# Neural-network predictions for known or invented materials (not simulated directly)

ML-DD-RSH-CAM run on tetragonal MoCaO4 in I41/a, no. 88, Ni_Mo (remark: further charges may be stable) finished: acceptor ionization energy (0/−1) = 2.59 eV
ML-r2SCAN with HSE06 band edges run on orthorhombic Na2GeS3 in Cmc21, no. 36, Sb_Ge (remark: further charges may be stable) finished: acceptor ionization energy (0/−1) = 1.96 eV
ML-DD-RSH-CAM run on triclinic NbS3 in P-1, no. 2, P_S (remark: further charges may be stable) finished: acceptor ionization energy (0/−1) = 0.94 eV
ML-r2SCAN with HSE06 band edges run on rhombohedral Ba6SrZrB6O18 in R-3, no. 148, Nb_Zr (remark: further charges may be stable) finished: acceptor ionization energy (0/−1) = 4.17 eV
ML-HSE06 run on monoclinic Y7LaO12 in C2/c, no. 15, Te_La (remark: further charges may be stable) finished: acceptor ionization energy (0/−1) = 4.00 eV
ML-r2SCAN with HSE06 band edges run on monoclinic SnCdCu2Se3S in Cm, no. 8, Sb_Sn (remark: further charges may be stable) finished: acceptor ionization energy (0/−1) = 0.86 eV
ML-r2SCAN with HSE06 band edges run on orthorhombic ZnSb in Pbca, no. 61, Ni_Sb (remark: further charges may be stable) finished: acceptor ionization energy (0/−1) = 0.10 eV
ML-r2SCAN with HSE06 band edges run on tetragonal TiSrN2 in P4/nmm, no. 129, Nb_Ti (remark: further charges may be stable) finished: acceptor ionization energy (0/−1) = 2.40 eV
ML-r2SCAN with HSE06 band edges run on C5H8LiNO4 in P1, B on N's site (remark: further charges may be stable) finished: acceptor ionization energy (0/−1) = 4.40 eV
ML-r2SCAN with HSE06 band edges run on monoclinic ReLi5S6 in C2/m, no. 12, W_Re (remark: further charges may be stable) finished: acceptor ionization energy (0/−1) = 0.64 eV
ML-HSE06 run on rhombohedral Sr2OCN2 in R-3m, no. 166, Ti_Sr (remark: further charges may be stable) finished: acceptor ionization energy (0/−1) = 4.49 eV
ML-DD-RSH-CAM run on monoclinic CdCu2GeSe3S in Cm, no. 8, C_S (remark: further charges may be stable) finished: acceptor ionization energy (0/−1) = 0.87 eV
ML-HSE06 run on Y2Cu2O2TeS in P4mm, Cu vacancy (remark: further charges may be stable) finished: acceptor ionization energy (0/−1) = 0.00 eV
ML-DD-RSH-CAM run on orthorhombic NbCu3Se2S2 in Cmm2, no. 35, As_S (remark: further charges may be stable) finished: acceptor ionization energy (0/−1) = 1.18 eV
ML-HSE06 run on tetragonal GaZn2AgSe4 in I-42m, no. 121, Va_Ag (remark: further charges may be stable) finished: acceptor ionization energy (0/−1) = 0.05 eV
ML-r2SCAN+rVV10 with HSE06 band edges run on orthorhombic BiLi7Se2 in Immm, no. 71, Va_Se (remark: further charges may be stable) finished: acceptor ionization energy (0/−1) = 1.86 eV
ML-HSE06 run on tetragonal CdCuAgSiS4 in I-4, no. 82, Pr_Cd (remark: further charges may be stable; 4f levels left out) finished: acceptor ionization energy (0/−1) = 2.20 eV
ML-r2SCAN with HSE06 band edges run on orthorhombic InLaSrO4 in Pca21, no. 29, N_O (remark: further charges may be stable) finished: acceptor ionization energy (0/−1) = 1.78 eV
ML-r2SCAN with HSE06 band edges run on RbPt2S3 in R-3m, P on S's site (remark: further charges may be stable) finished: acceptor ionization energy (0/−1) = 1.29 eV
ML-r2SCAN with HSE06 band edges run on hexagonal RaNaSb in P-62m, no. 189, Va_Sb (remark: further charges may be stable) finished: acceptor ionization energy (0/−1) = 1.54 eV
ML-HSE06 run on monoclinic NbLuO4 in P2/c, no. 13, H_i (remark: further charges may be stable) finished: acceptor ionization energy (0/−1) = 4.28 eV
ML-r2SCAN with HSE06 band edges run on trigonal GeSi3O8 in P3221, no. 154, Cl_O (remark: further charges may be stable) finished: acceptor ionization energy (0/−1) = 4.61 eV
ML-r2SCAN+rVV10 with HSE06 band edges run on cubic TaLi3S4 in P-43m, no. 215, S_i (remark: further charges may be stable) finished: acceptor ionization energy (0/−1) = 3.35 eV
ML-HSE06 run on monoclinic CdMgS2 in Cm, no. 8, Va_Mg (remark: further charges may be stable) finished: acceptor ionization energy (0/−1) = 1.37 eV
ML-HSE06 run on rhombohedral YAgO2 in R-3m, no. 166, O_i (remark: further charges may be stable) finished: acceptor ionization energy (0/−1) = 1.70 eV
ML-DD-RSH-CAM run on monoclinic GaY7O12 in C2/c, no. 15, Mg_Ga (remark: further charges may be stable) finished: acceptor ionization energy (0/−1) = 1.96 eV
ML-HSE06 run on cubic IrPS in P213, no. 198, N_S (remark: further charges may be stable) finished: acceptor ionization energy (0/−1) = 0.54 eV
ML-HSE06 run on monoclinic Al2Ca3N4 in C2/c, no. 15, Mn_Al (remark: further charges may be stable) finished: acceptor ionization energy (0/−1) = 1.87 eV
ML-HSE06 run on Cs2ZnTe2 in Ibam, Cs-on-Zn antisite (remark: further charges may be stable) finished: acceptor ionization energy (0/−1) = 0.73 eV
ML-r2SCAN with HSE06 band edges run on Th3TeO8 in Cm, Th on Te's site (remark: further charges may be stable) finished: acceptor ionization energy (0/−1) = 3.60 eV
ML-r2SCAN with HSE06 band edges run on tetragonal CdCuAgSiSe4 in I-4, no. 82, Ag_Cd (remark: further charges may be stable) finished: acceptor ionization energy (0/−1) = 0.10 eV
ML-HSE06 run on β-Mg2Si, Li_Mg (remark: further charges may be stable) finished: acceptor ionization energy (0/−1) = 0.02 eV